# Surrogate-model predictions

[ML-r2SCAN with hybrid band edges] amorphous Sc2Zr2O7 on monolayer WS2 (remark: a learned potential made the glass; this method failed a lab check): electron barrier = 1.88 eV
[ML-HSE06 + spin-orbit coupling] monoclinic BiCuCdSe3 (Cc, #9): hole mass = 0.98 m_e
[an ML model of a dielectric-dependent hybrid + spin-orbit coupling] NaNbO3/Ba0.5Pb0.5TiO3 grown on SrTiO3(001) (remark: this method failed a lab check): electron barrier from the first layer into the second = 0.13 eV
[ML-HSE06] CaClF (P4/nmm), F vacancy (remark: further charges may be stable): transition level above valence band (+1/0) = 5.56 eV